Rough figures, taken from calculations and perturbed at random.

We consider a Zr_{Al}-C_{Al} pair in corundum (alumina) (remark: C_Al–Zr_Al(-2) has rearranged away from the named sites; the host may rearrange around C_Al–Zr_Al(-2); C_Al–Zr_Al(-3) has rearranged away from the named sites; the host may rearrange around C_Al–Zr_Al(-3)), for which the approximate hybrid DFT (HSE06) (2-/3-) thermodynamic transition level below the conduction band edge is 2.21 eV.
In the case of Mo0.25W0.75Se2/ZrSe2 bilayer (remark: this method failed a lab check: barrier for holes), the valence band lineup (ZrSe2 measured from Mo0.25W0.75Se2) from approximate r²SCAN+rVV10 with HSE06 band edges is -0.70 eV.
For a W_{Hf}-F_{O} pair in ordered Hf0.5Zr0.5O2 (Pc, ordered alloy phase), approximate hybrid DFT (HSE06) gives the pairing energy (positive = bound) for F_{O}^{+} + W_{Hf}^{2-} -> (F_{O}–W_{Hf})^{-} as 0.24 eV.
We consider Zn in place of Ge or Si at the interface of Ge on Si(110) (1.59×10¹⁴ per cm²), for which the approximate DFT (r2SCAN) energy difference ΔE (substitutional site in the 2nd Ge atomic plane minus main interfacial site) is 0.01 eV.
For the pairing energy (positive = bound) for EF = Ev + Eg/2 of a N_{O}-La_{Hf} pair in hafnon (hafnium silicate), approximate hybrid DFT (HSE06) yields -0.53 eV.
